These calculated values have been blurred a little, so none is exact.

The approximate HSE06 hybrid DFT result for the complex binding energy for F_{O}^{+} + v_{Zr}^{2-} → (F_{O}-v_{Zr})^{-} (positive means attraction) of a nearest-neighbor F_{O}–v_{Zr} pair in zircon (ZrSiO4) is about 2.3 eV.
The value we adopt for the approximate r2SCAN meta-GGA complex binding energy for C_{N}^{0} + Zn_{Al}^{-} → (C_{N}-Zn_{Al})^{-} (positive means attraction) of a nearest-neighbor C_{N}–Zn_{Al} pair in wurtzite aluminum nitride (P63mc) is 0.35 eV.
Turning to a nearest-neighbor C_{N}–S_{N} pair in wurtzite aluminum nitride, the approximate HSE06 hybrid DFT complex binding energy for C_{N}^{0} + S_{N}^{+} → (C_{N}-S_{N})^{+} (positive means attraction) amounts to about 0.07 eV.
Note on a nearest-neighbor Sn_{Ga}–Zn_{Ga} pair in cubic gallium arsenide: complex binding energy for Fermi energy at the valence band edge (positive means attraction) with approximate HSE06 hybrid DFT is 0.3 eV.
Note that the approximate PBE0 complex binding energy for B_{Si}^{0} + Li_{i}^{+} → (B_{Si}-Li_{i})^{+} (positive means attraction) for a nearest-neighbor B_{Si}–Li_{i} pair in low quartz (silica) is 0.32 eV.
At the approximate PBE0 level, the complex binding energy for C_{O}^{3+} + Nb_{Hf}^{+} → (C_{O}-Nb_{Hf})^{4+} (positive means attraction) for a nearest-neighbor C_{O}–Nb_{Hf} pair in m-hafnium oxide is 0.07 eV.
[approximate HSE06 hybrid DFT] The complex binding energy for Si_{Hf}^{2+} + Ti_{Hf}^{0} → (Si_{Hf}-Ti_{Hf})^{2+} (positive means attraction) for a nearest-neighbor Si_{Hf}–Ti_{Hf} pair in hafnon (hafnium silicate) (remark: the host may rearrange around Si_Hf–Ti_Hf(+2); the host may rearrange around Si_Hf(+2)) is about 0.53 eV.
Next is a nearest-neighbor B_{Al}–v_{Al} pair in wurtzite aluminum nitride (P63mc) (remark: B_Al–v_Al can rearrange into a lower defect; v_Al can rearrange into a lower defect), where approximate r2SCAN meta-GGA puts the complex binding energy for B_{Al}^{0} + v_{Al}^{0} → (B_{Al}-v_{Al})^{0} (positive means attraction) at 0.60 eV.
The approximate r2SCAN meta-GGA value of the complex binding energy for C_{i}^{0} + C_{i}^{0} → (C_{i}-C_{i})^{0} (positive means attraction) for interstitial C next to interstitial C in C (Fd-3m) is 6.42 eV.
The approximate HSE06 hybrid DFT number for the complex binding energy for Al_{Hf}^{-} + N_{O}^{3+} → (Al_{Hf}-N_{O})^{2+} (positive means attraction) of Al on Hf's site next to N on O's site in monoclinic HfO2 (P21/c) (remark: the host may rearrange around N_O(+3)) is about 2.93 eV.
The complex binding energy for As_{C}^{+} + v_{C}^{2-} → (As_{C}-v_{C})^{-} (positive means attraction) that approximate HSE06 hybrid DFT assigns to a nearest-neighbor As_{C}–v_{C} pair in cubic diamond (carbon) is 10.58 eV.
Approximate HSE06 hybrid DFT predicts the complex binding energy for P_{Si}^{3-} + P_{Si}^{-} → (P_{Si}-P_{Si})^{4-} (positive means attraction) for P on Si's site next to P on Si's site in Si2N2O (Cmc21) (remark: some electrons of P_Si–P_Si(-4) may be the host's own; P_Si–P_Si(-4) may not be converged; some electrons of P_Si(-3) may be the host's own) to be about 0.0 eV.
